Estimated by a model fitted to DFT

[surrogate HSE06] SiC (space group P63mc, #186), vacancy-mediated vanadium diffusion on the carbon sublattice, 4H, charge state -2: migration barrier = 4.11 eV
[ML-HSE06] Hf0.5Zr0.5O2 in hafnia's polar orthorhombic form, with Hf and Zr in alternate (001) planes, Ga on Hf's site next to Lu on Hf's site: binding energy, neutral complex from neutral partners = 0.88 eV
[ML-HSE06] zinc-blende GaAs (space group F-43m), F on As's site next to interstitial Cr: binding energy of the -2 complex = 1.32 eV
[ML-estimated HSE06] SiGe, ordered as zinc blende (the real alloy is random), Cr at an interstitial site in the first coordination shell of the Bi-on-Si substitution: binding energy of the neutral pair = 0.48 eV
[estimated HSE06] α-SnO, one Ti atom in place of a host Sn atom immediately neighbouring the Si-on-O substitution: binding energy (positive if they attract) (Fermi level at the valence band's top) = 0.61 eV
[ML-estimated HSE06] wurtzite GaN, Nb-on-Ga substitution adjacent to substitutional Fe on the Ga site (remark: shallow levels aren't counted): +2/+1 level, VBM-referenced = 1.6 eV
[ML-predicted HSE06] ceria (CeO2) (space group Fm-3m), Cd_Ce-Ga_O pair: binding energy (positive if they attract) (between neutral defects) = 4.53 eV
[estimated HSE06] ZrSiO4 (space group I41/amd), +4 state of Ge interstitial, zircon-type: migration barrier = 1.24 eV